NiNdGe [P-62m] | ML-DFT-r2SCAN (remark: probably metallic, and in good metals electrons carry most of the heat) | minimum lattice thermal conductivity: 0.712 W/(m K)